Predictions of a model fitted to DFT for known or invented materials (not first-principles results)

According to ML-RPBE, GdCu4Pd7W4(100) (space group #115) has an energy of nitrogen adsorption with the revised Perdew–Burke–Ernzerhof (RPBE) functional of -0.93 eV.
At the ML-RPBE level, Cs2NbGa(001) (space group #12) shows an E_ads of CO (RPBE) of -0.45 eV.
According to ML-RPBE, CoNi2Ge6(01-13) (space group #164) has an E_ads of CO (RPBE) of -1.08 eV.
According to an ML model of the study of adsorption in HSE06+D4 (starting from r²SCAN's structures), scheelite-type zirconium germanate(001) has an adsorption energy E_ads of CO calculated using HSE06 with the D4 dispersion correction of -0.50 eV.